Within ML-r²SCAN, an amorphous SiO2/HfO2 stack with an oxide layer whose cations are 75% magnesium and 25% phosphorus (remark: a learned potential made the glass; this method failed a lab check; the HfO2 is largely crystalline) is found to have a threshold voltage shift ΔVth of -0.31 V.

Within ML-r2SCAN+rVV10, I4/mcm Cr5B3(112) on Fm-3m CrN(100) (remark: this method failed a lab check) is found to have an interfacial work of separation of 3.9 J m⁻².

A zirconium substitutional on carbon in C24H32O5 [No. 1] was studied in ML-DD-RSH-CAM (remark: further charges may be stable), where its E(0/-1) - E_VBM equals 5.6 eV.

Within ML-r²SCAN, Rb3SiF7 [P4/mbm] (remark: without LO-TO splitting) is found to have a highest-frequency Γ mode without LO–TO splitting of 757 cm^-1.

Within ML-r²SCAN, the (112) surface of Ni12ZnGe3 [P4/mmm] is found to have a work function of 4.8 eV.

monoclinic TaAs2(100) on cubic Be2C(111) was studied in ML-r2SCAN+rVV10 with HSE06 band edges (remark: this method failed a lab check), where its n-type Schottky barrier height equals 1.4 eV.

Within ML-r²SCAN, AlGaSb2(110) with a TiGa3 overlayer is found to have an interfacial energy γ of 1.1 J m⁻².

The (11-2) surface of UAg7Zn2 [C2/m] was studied in ML-RPBE, where its RPBE ΔE_ads(*H) equals 0.0 eV.

Within ML-r²SCAN, Be3Se2S [No. 9] is found to have an εs of 8.

The (211) surface of Cs3Si2Ge [Ima2] was studied in ML-r²SCAN, where its γ_surf equals 0.2 J m⁻².

cubic AgBr(110) grown on cubic Y3Al5O12(110) was studied in ML-r2SCAN+rVV10 (remark: this method failed a lab check), where its interfacial work of separation equals 1.3 J m⁻².

Within ML-r²SCAN, a crystalline TaNbC2/a-ZrO2 stack, interfacial oxygen 4.5 nm⁻² (remark: a learned potential made the glass) is found to have an unrelaxed work of separation of 3.4 J m⁻².